Estimated by a model fitted to DFT

{"formula": "monoclinic hafnium oxide", "sg": "P2_1/c", "case": "La_Hf-V_Hf", "xc": "estimated HSE06", "remark": "shallow levels aren't counted", "(0/1-) defect level above the top of the valence band [eV]": 1.12}
{"formula": "zinc blende gallium phosphide", "case": "C_i-N_i", "xc": "ML-predicted HSE06", "E_bind (C_i¹⁺ + N_i⁰ -> (C_i-N_i)¹⁺, energy cost of separating the pair) [eV]": 2.57}
{"formula": "silicon", "sg": "Fd-3m", "case": "vacancy-mediated In diffusion on the Si sublattice, diamond-cubic, 2- charge state", "xc": "surrogate r²SCAN", "migration barrier [eV]": 2.08}
{"formula": "4H-silicon carbide", "case": "Ag_C-H_i", "xc": "estimated HSE06", "remark": "shallow levels aren't counted", "(0/1-) defect level above the top of the valence band [eV]": 1.92}
{"formula": "carbon", "sg": "Fd-3m", "case": "vanadium interstitial migration, diamond-cubic, 1- charge state", "xc": "ML-estimated r²SCAN", "migration barrier [eV]": 3.3}
{"formula": "titanium disilicide", "sg": "Fddd", "case": "vacancy-mediated Pd diffusion on the Si sublattice, C54", "xc": "surrogate r²SCAN", "migration barrier [eV]": 1.28}
{"formula": "wurtzite beryllium oxide", "sg": "P6_3mc", "case": "Ge_Be-Be_i", "xc": "estimated HSE06", "remark": "shallow levels aren't counted", "(2+/0) defect level below the bottom of the conduction band [eV]": 3.82}
{"formula": "hafnon (hafnium silicate)", "case": "Te_O-H_i", "xc": "ML-HSE06", "remark": "shallow levels aren't counted", "(1+/1-) defect level above the top of the valence band [eV]": 4.71}
{"formula": "diamond-cubic germanium", "case": "Al_Ge-In_Ge", "xc": "surrogate HSE06", "E_bind (E_F at midgap, energy cost of separating the pair) [eV]": -0.64}
{"formula": "titanium dioxide", "sg": "I4_1/amd", "case": "Re interstitial migration, anatase, 3+ charge state", "xc": "ML-r²SCAN", "migration barrier [eV]": 1.83}
{"formula": "baddeleyite (zirconia)", "case": "Ag_Zr-V_O", "xc": "ML-estimated HSE06", "remark": "shallow levels aren't counted", "(0/1-) defect level above the top of the valence band [eV]": 1.54}
{"formula": "α-Al2O3", "sg": "R-3c", "case": "Si on Al's site next to interstitial Cl", "xc": "ML-predicted HSE06", "remark": "shallow levels aren't counted", "(0/2-) defect level above the top of the valence band [eV]": 6.95}
{"formula": "YAG", "sg": "Ia-3d", "case": "S interstitial migration, garnet, 2- charge state", "xc": "ML-predicted HSE06", "migration barrier [eV]": 0.92}
{"formula": "zinc-blende InP", "sg": "F-43m", "case": "Cd on In's site next to Y on In's site", "xc": "surrogate HSE06", "E_bind (Cd_In¹⁻ + Y_In⁰ -> (Cd_In-Y_In)¹⁻, energy cost of separating the pair) [eV]": 0.01}
{"formula": "zinc sulfide", "sg": "F-43m", "case": "Te interstitial migration, zinc-blende, 2+ charge state", "xc": "estimated HSE06", "migration barrier [eV]": 0.94}
{"formula": "c-boron nitride", "case": "Li_B-Sc_B", "xc": "ML-HSE06", "E_bind (Li_B²⁻ + Sc_B⁰ -> (Li_B-Sc_B)²⁻, energy cost of separating the pair) [eV]": 0.05}